# Output of a DFT surrogate for possibly hypothetical materials

Within ML-DFT-r2SCAN, SrY2S4 (space group Cccm) (calculated at 300 K) is found to have a four phonon percent of heat carrying phonons scattering of 10.
TmAgS2 (space group Pnma) (at 300 K) was studied in ML-DFT-r2SCAN, where its four phonon percent of heat carrying phonons scattering equals 23.
Ca3NiNb2O9 (space group P-3m1) (calculated at 300 K) was studied in ML-r2SCAN+U, where its four phonon percent of heat carrying phonons scattering equals 17.
Within ML-DFT-r2SCAN, Sr3Ti3FeN7 (space group P3) (calculated at 300 K) is found to have a four phonon percent of heat carrying phonons scattering of 8.
Cs2Ni3Se4 (space group R-3c) (calculated at 300 K) was studied in ML-r2SCAN+rVV10, where its four phonon percent of heat carrying phonons scattering equals 10.
Sr3Al2As4 (space group Pnnm) (calculated at 300 K) was studied in ML-r2SCAN+rVV10, where its four phonon percent of heat carrying phonons scattering equals 6.
Within ML-r2SCAN+rVV10, CaLuRbTe3 (space group P21/m) (calculated at 300 K) is found to have a four phonon percent of heat carrying phonons scattering of 8.
Within ML-DFT-r2SCAN, Sr2Y3SnMo3O16 (space group P-1) (calculated at 300 K) is found to have a four phonon percent of heat carrying phonons scattering of 7.
Within ML-r2SCAN+rVV10, VOBr3 (space group Aem2) (calculated at 300 K) is found to have a four phonon percent of heat carrying phonons scattering of 27.
Within ML-DFT-r2SCAN, bromapatite (Ca5(PO4)3Br) (calculated at 300 K) is found to have a four phonon percent of heat carrying phonons scattering of 21.
Tl4Ge3Se4S6 (space group P63/m) (at 300 K) was studied in ML-r2SCAN+rVV10, where its four phonon percent of heat carrying phonons scattering equals 24.
Within ML-DFT-r2SCAN, MgSeO4 (magnesium selenate) (space group Cmcm) (calculated at 300 K) is found to have a four phonon percent of heat carrying phonons scattering of 6.
Within ML-DFT-r2SCAN, Si2TeSeSO (space group P21/c) (calculated at 300 K) is found to have a four phonon percent of heat carrying phonons scattering of 22.
Within ML-DFT-r2SCAN, CuSO4 (copper sulfate) (space group C2/c) (calculated at 300 K) is found to have a four phonon percent of heat carrying phonons scattering of 25.
Within ML-r2SCAN+rVV10, Co2HgMgTeSe3 (space group Cm) (calculated at 300 K) is found to have a four phonon percent of heat carrying phonons scattering of 25.
Within ML-DFT-r2SCAN, Sr2MgS3 (space group P-3m1) (at 300 K) is found to have a four phonon percent of heat carrying phonons scattering of 11.
Within ML-r2SCAN+U, InFe5O8 (space group F-43m) (calculated at 300 K) is found to have a four phonon percent of heat carrying phonons scattering of 5.0.
Within ML-r2SCAN+U, Zr2TeSeO8 (space group Cc) (at 300 K) is found to have a four phonon percent of heat carrying phonons scattering of 17.
Ga3AsS3 (space group Cm) (at 300 K) was studied in ML-r2SCAN+rVV10, where its four phonon percent of heat carrying phonons scattering equals 14.
Within ML-DFT-r2SCAN, Ga2Ti2O7 (space group C2/m) (calculated at 300 K) is found to have a four phonon percent of heat carrying phonons scattering of 15.
Sr6TaS8 (space group Fm-3m) (calculated at 300 K) was studied in ML-DFT-r2SCAN, where its four phonon percent of heat carrying phonons scattering equals 6.
DyBSe3 (space group P-1) (calculated at 300 K) was studied in ML-DFT-r2SCAN, where its four phonon percent of heat carrying phonons scattering equals 11.
Within ML-DFT-r2SCAN, BaBi2Al2O7 (space group C2) (calculated at 300 K) is found to have a four phonon percent of heat carrying phonons scattering of 17.
AgZnF4 (space group P21/c) (calculated at 300 K) was studied in ML-DFT-r2SCAN, where its four phonon percent of heat carrying phonons scattering equals 13.